cubic Mn6PdGa (Pm-3, No. 200) / ML-r2SCAN / intraband plasma frequency: 2.50 eV